Estimates, from a fitted model

Columns: ML-estimated fundamental band gap [eV]; ML-estimated melting temperature T_m [K]; ML-estimated bulk modulus B [GPa]; ML-estimated static dielectric constant; ML-estimated Debye temperature Θ_D [kelvin]
CdSc₂O₂.₄S₁.₆ is 3.21 1897 120 14.6 385
Ba₁.₈₁₂H₂.₆₁₈Br₀.₅Cl₀.₅ is 3.20 1106 30 10.0 233
CsDySnS4 is 2.64 1298 26 10.8 187
Lu₃Sc₂Ga₃O₁₂ is 5.06 2220 170 12.6 484
monoclinic Sr₂SiSe₂Te₂ (P2₁/m) is 1.89 1307 34 11.9 186
Ho₂SiS₅ is 2.70 1628 70 13.8 302
Br₆K₂Ti is 1.76 815 15 9.7 146
In₄SnS₇ is 1.95 1145 41 28.2 234
Ag₂GePbS₄ is 1.81 982 41 20.9 177
ZnSnHg₃Te₂Se₄ is 0.88 958 36 16.0 154
Sr₂Sn₀.₁Ge₀.₉S₄ is 2.98 1500 39 11.1 257
BiB₄Ir₃O₁₂ is 2.12 1415 160 11.0 408
Ti₂Ca₃F₄O₅ is 3.57 1556 100 33.7 501
Zn0.77Mg0.23Ga2O4 is 4.60 1904 190 9.9 545
GePb0.94Ca0.06O3 is 3.42 1170 100 29.2 352
Al₂Ge₀.₁Si₀.₉O₅ is 8.71 1944 170 7.2 832